{"formula": "Tl2Cd5Se8", "sg": "I-4m2", "case": "(001) surface", "xc": "ML-r2SCAN+rVV10", "ionisation energy [eV]": 5.6}
{"formula": "Y2SiO5(001) (X2 oxyorthosilicate structure)–Cr(110) interface", "xc": "ML-r2SCAN+rVV10 with HSE06 band edges", "n-type barrier height [eV]": 2.6}
{"formula": "S0.41Sb0.29Si0.16Se0.14 glass", "xc": "ML-r2SCAN+D3", "remark": "a learned potential made the glass", "formation energy per atom [eV per atom]": -0.4}
{"formula": "KTaO3/Y0.5Bi0.5GaO3 on LaAl0.75In0.25O3(001)", "xc": "an ML model of a dielectric-dependent hybrid + SOC", "remark": "this method failed a lab check", "VBO (KTaO3 − Y0.5Bi0.5GaO3) [eV]": -1.1}